Estimated by a model fitted to DFT

estimated r2SCAN+rVV10 predicts that cubic CoSi(100) on a cubic TiRu(110) substrate has a W_sep of 4.5 J/m2.
estimated r2SCAN+rVV10 gives Fd-3m HfMo2(111) on P-3m1 SrZn2P2(0001) (remark: this method failed a lab check: work of separation) a W_sep of 3 J/m2.
estimated r2SCAN+rVV10 predicts that cubic Ni3Ge(110) on an α-GaF3(01-12) substrate (remark: this method failed a lab check: work of separation) has a W_sep of 0.9 J/m2.
estimated r2SCAN+rVV10 predicts that Pm-3m NbIr3(100) on Fd-3m YRh2(111) has a W_sep of 4.5 J/m2.
estimated r2SCAN+rVV10 gives tetragonal ZrSiS(001) on a cubic Mo3Si(100) substrate a W_sep of 2 J/m2.
estimated r2SCAN+rVV10 gives cubic Mg2Si(111) on a rhombohedral RbErO2(10-14) substrate a W_sep of 0.9 J/m2.
estimated r2SCAN+rVV10 predicts that P63/mmc Zn(10-10) on C2/m As2Te3(100) (remark: this method failed a lab check: work of separation) has a W_sep of 0.4 J/m2.
estimated r2SCAN+rVV10 gives cubic ZrRu(100) on a FeB-type TiB(101) substrate a W_sep of 5.2 J/m2.
estimated r2SCAN+rVV10 predicts that Fm-3m Co(111) on R-3m PdCoO2(01-15) has a W_sep of 2.4 J/m2.
estimated r2SCAN+rVV10 gives hexagonal WC(10-10) on a MAX-phase Ti2GaN(0001) substrate a W_sep of 6.5 J/m2.
estimated r2SCAN+rVV10 predicts that tetragonal Ta2Se(001) on a tetragonal AgYTe2(100) substrate (remark: this method failed a lab check: work of separation) has a W_sep of 0.3 J/m2.
estimated r2SCAN+rVV10 predicts that I-42d CuAlSe2(110) on Pm-3m PbTiO3(110) has a W_sep of 1.6 J/m2.
estimated r2SCAN+rVV10 predicts that cubic ScAl3(100) on a monoclinic MoO2(010) substrate has a W_sep of 2.6 J/m2.
estimated r2SCAN+rVV10 predicts that α-Ge3N4(10-10) on an orthorhombic BaZnF4(010) substrate has a W_sep of 1 J/m2.
estimated r2SCAN+rVV10 gives cubic RbH(110) on a monoclinic MgWO4(110) substrate a W_sep of 0.8 J/m2.
estimated r2SCAN+rVV10 predicts that tetragonal Ta2Ni(101) on a cubic V3Sn(100) substrate has a W_sep of 4.8 J/m2.
estimated r2SCAN+rVV10 gives trigonal BaMg2Bi2(0001) on an orthorhombic Si2N2O(100) substrate a W_sep of 1.8 J/m2.
estimated r2SCAN+rVV10 gives cubic MgAu(110) on a monoclinic NbAs2(20-1) substrate a W_sep of 1.8 J/m2.
estimated r2SCAN+rVV10 gives rhombohedral MgCN2(01-12) on a rhombohedral RbSmO2(10-14) substrate a W_sep of 0.6 J/m2.
estimated r2SCAN+rVV10 predicts that B2 TmTl(111) on a hexagonal BN(0001) substrate (remark: this method failed a lab check: work of separation) has a W_sep of 0.5 J/m2.
estimated r2SCAN+rVV10 predicts that orthorhombic Ag3Sn(001) on a wurtzite-stannite Cu2CdSiS4(110) substrate (remark: this method failed a lab check: work of separation) has a W_sep of 0.6 J/m2.
estimated r2SCAN+rVV10 gives full-Heusler Co2MnAl(100) on a chalcopyrite AgInTe2(001) substrate (remark: this method failed a lab check: work of separation) a W_sep of 2.1 J/m2.
estimated r2SCAN+rVV10 gives Fm-3m TiN(100) on P63/mmc Lu(0001) a W_sep of 2.6 J/m2.
estimated r2SCAN+rVV10 gives CsCl-type HoRh(111) on a L12 Ni3Si(110) substrate a W_sep of 3.9 J/m2.